Calculated results with some random noise added

Crystal & Space group & Case & Method & Remark & Result \\
\hline
4H-SiC & - & Si-on-C substitution immediately neighbouring a single Ge atom replacing Si & approximate HSE06 & Ge_Si–Si_C(0) can rearrange into a lower defect & binding energy evaluated at the conduction band's bottom 0.23 eV \\
monoclinic HfO2 & P21/c & Mg_Hf substitution next to a Sn_Hf substitution & approximate HSE06 & - & energy gain upon Mg_Hf(-2) + Sn_Hf(0) → Mg_Hf–Sn_Hf(-2) 0.09 eV \\
HfZrO4 & Pc & Y occupying one Zr site in the first coordination shell of one N atom in place of a host O atom, an ordered alloy & approximate HSE06 & - & pair binding energy (N_O(-1) + Y_Zr(-1) → N_O–Y_Zr(-2)) -0.36 eV \\
wurtzite GaN & P63mc & N monovacancy as a nearest neighbour of Cd at a site normally held by Ga & approximate HSE06 & - & pair binding energy (Cd_Ga(0) + v_N(+2) → Cd_Ga–v_N(+2)) 1.88 eV \\